Surrogate-model predictions for real and hypothetical materials:

Crystal	Space group	Case	Functional	Remark	Result
Ti2Ge3Si	C2221	-	ML-DFT (r2SCAN)	-	mean linear CTE at 300 K 11.8 ppm/°C
fluorite-type PrH$_2$(111) grown on trigonal Cs$_2$PtC$_2$(10$\bar{1}$0)	-	-	ML-r²SCAN+rVV10	this method failed a lab check	work of separation 0.19 J/m2
Rh(001)/rock salt-type HfC(001)	-	-	ML-r²SCAN+rVV10	this method failed a lab check	work of separation 3.80 J/m2
tetragonal Hg$_2$GeSe$_4$(001)/hexagonal BaAgSb(10$\bar{1}$0) interface	-	-	ML-r²SCAN+rVV10 with HSE06 band edges	-	VBO (film − the substrate) -1.65 eV
AlGaAs (Al content 68.75%)/SiGe (Ge content 65.625%), strained to GaAs (001)	-	-	ML-HSE06+SOC	this method failed a lab check	VBO (first layer − the second layer) -0.74 eV
TlIn$_7$Te$_8$Se$_4$	P1, triclinic	-	ML-DFT (r2SCAN)	-	isotope-pure κ$_{ph}$ at T = 300 K, averaged over directions (BTE, r2SCAN) 0.97 W/(m K)
InGaAs (In content 56.25%)/In$_{0.25}$Al$_{0.5625}$Ga$_{0.1875}$As$_{0.5}$Sb$_{0.5}$, strained to InAs (001)	-	-	ML-HSE06+SOC	this method failed a lab check	VBO (first layer − the second layer) 0.00 eV
interface between ScB$_2$ and AlGaN$_2$(000$\bar{1}$)	-	-	ML-r²SCAN with HSE06 band edges	this method failed a lab check	n-SBH 0.21 eV
FeNi$_5$	C2/m, monoclinic	Ni–Fe antisite pair, charge: 0	ML-DFT (r2SCAN)	-	formation energy of a close antisite pair 0.06 eV
La$_2$Bi$_4$O$_9$(0001) surface	P$\bar{3}$c1, trigonal	-	an ML model of the study of adsorption in HSE06 (starting from r²SCAN+rVV10's structures)	-	HSE06 adsorption energy of H 0.27 eV
Hf(0001) on CaTiO3(100) (orthorhombic perovskite structure)	-	-	ML-r²SCAN+rVV10	this method failed a lab check	work of separation 2.46 J/m2
Y$_7$Ga$_{16}$Sb(11$\bar{1}$) surface	Cm, monoclinic	-	ML-DFT (r2SCAN)	-	E$_{surf}$ 0.97 J/m2
Be$_2$MnTe$_3$(010) surface	Cc, monoclinic	from the bulk band edges	ML-hybrid DFT (HSE06)	-	IP 5.70 eV
crystalline HfWC$_2$ on a ZrO$_2$ substrate	-	-	ML-DFT (r2SCAN)	a learned potential made the glass	unrelaxed work of separation 2.20 J/m2
PdIn(211) surface	P4/mmm, tetragonal	-	ML-DFT (r2SCAN)	-	work function φ 4.38 eV
TaSeI bilayer	-	-	ML-r²SCAN+rVV10	this method failed a lab check	work of separation 0.299 J/m2
Sc$_2$MnSn$_2$O$_7$	P$\bar{4}$2$_1$m, tetragonal	-	ML-r²SCAN+U and HSE06	-	electronic dielectric constant 4.31
La$_2$O$_2$Se	P$\bar{3}$m1, trigonal	-	ML-DFT (r2SCAN)	-	hole effective mass m$_h$* 1.21 m0
Mg$_5$(BO$_3$)$_3$F	Pnma, orthorhombic	F hopping between interstitial positions, ion charge: -1, path: the easiest	ML-r²SCAN on a learned potential's paths	-	barrier height for migration 0.30 eV
NbSe$_2$ contact to 1L-phosphorene	-	-	ML-r²SCAN+rVV10 with HSE06 band edges	this method failed a lab check	n-SBH 1.33 eV
SrGeO3	P212121	(001) surface	an ML model of the study of adsorption in HSE06+D4 (starting from r²SCAN's structures)	-	adsorption energy E$_{ads}$ of OH calculated using HSE06 with the D4 dispersion correction 2.03 eV
largely disordered PbRu on a ZrO$_2$ substrate, with 7 O/nm² at the interface	-	-	ML-DFT (r2SCAN)	a learned potential made the glass	unrelaxed work of separation 2.21 J/m2
orthorhombic PtF$_4$(010) grown on orthorhombic MgSiN$_2$(010)	-	-	ML-r²SCAN+rVV10	this method failed a lab check	work of separation 2.46 J/m2
NaNbMo$_2$O$_8$(10$\bar{1}$) surface	P$\bar{1}$, triclinic	-	ML-DFT (r2SCAN)	-	IP 5.09 eV